Estimates for ideal, clean interfaces

- Pm-3m LiTl(111)/F-43m InP(100) interface: surrogate r²SCAN+rVV10 (remark: this method failed a lab check: work of separation) work of separation 1.5 J/m²
- P3121 GeO2(10-10)/F-43m BN(110) interface: surrogate r²SCAN+rVV10 work of separation 1.6 J/m²
- P42/mnm TiO2(110)/P-4m2 CdZnTe2(100) [zincblende (110)] interface: surrogate r²SCAN+rVV10 work of separation 0.6 J/m²
- P42/mnm RuO2(110)/I4/mmm TaNi2(112) interface: surrogate r²SCAN+rVV10 work of separation 4.8 J/m²
- Fm-3m ThGe(100)/P42/mnm GeO2(100) interface: surrogate r²SCAN+rVV10 (remark: this method failed a lab check: work of separation) work of separation 2 J/m²
- P63/mmc Tc(0001) on I4/mcm Ta2B(211): surrogate r²SCAN+rVV10 work of separation 5.5 J/m²
- BaF2(110) covered by Sn(100): surrogate r²SCAN+rVV10 (remark: this method failed a lab check: a work of adhesion's change between two substrates) work of separation 0.3 J/m²
- P63/mmc V2AlC(0001)/Fd-3m Ti2C(111) interface: surrogate r²SCAN+rVV10 work of separation 5.3 J/m²
- corundum-type Al2O3(0001) covered by Ca(111): surrogate r²SCAN+rVV10 (remark: this method failed a lab check: a work of adhesion's change between two substrates) work of separation 1.7 J/m²
- P63/mcm Ti5Si3(10-10)/Pm-3m CsAu(110) interface: surrogate r²SCAN+rVV10 (remark: this method failed a lab check: work of separation) work of separation 1.5 J/m²
- Fm-3m Pb(111)/P63mc CdS(10-10) interface: surrogate r²SCAN+rVV10 (remark: this method failed a lab check: work of separation) work of separation 0.6 J/m²
- P4/mmm FePt(100)/P63/mmc NiAs(10-10) interface: surrogate r²SCAN+rVV10 work of separation 2.9 J/m²
- R-3m HgIn(11-20)/Pbcm CaNb2O4(100) interface: surrogate r²SCAN+rVV10 (remark: this method failed a lab check: work of separation) work of separation 1.2 J/m²
- P63/mmc PtSn(10-11)/P-3m1 La2O3(01-11) interface: surrogate r²SCAN+rVV10 (remark: this method failed a lab check: work of separation) work of separation 1.1 J/m²
- P63/m Nb3Se4(10-10) on R-3m CdCN2(01-12): surrogate r²SCAN+rVV10 (remark: this method failed a lab check: work of separation) work of separation 1.1 J/m²
- P63/mmc V2AlC(0001)/Fm-3m Mg2Sn(111) interface: surrogate r²SCAN+rVV10 (remark: this method failed a lab check: work of separation) work of separation 2.5 J/m²
- R-3 Y6WO12(10-11)/I4/mmm OsAl2(001) interface: surrogate r²SCAN+rVV10 work of separation 1.9 J/m²
- P63/mmc VP(10-10)/Pmn21 Cu3PSe4(010) interface: surrogate r²SCAN+rVV10 (remark: this method failed a lab check: work of separation) work of separation 1.2 J/m²
- P63/mmc NbSe2(0001)/P63/mmc Mg(10-11) interface: surrogate r²SCAN+rVV10 work of separation 1.5 J/m²
- Im-3m W(111)/P-4m2 AlGaAs2(100) [zincblende (110)] interface: surrogate r²SCAN+rVV10 (remark: this method failed a lab check: work of separation) work of separation 2.7 J/m²
- P63/mmc Nb2GaC(0001)/I-42m V3S(110) interface: surrogate r²SCAN+rVV10 work of separation 4 J/m²
- Ta(110) on Mo2N(100) (anti-anatase structure): surrogate r²SCAN+rVV10 (remark: this method has passed no lab check, and failed one on pairs that react) work of separation 4.4 J/m²
- R-3m Ba2PCl(10-14)/Pnma Ca2Si(100) interface: surrogate r²SCAN+rVV10 work of separation 1 J/m²
- I-4 Ti3Ge(101) on P63/mmc Ti2GaN(0001): surrogate r²SCAN+rVV10 work of separation 4.1 J/m²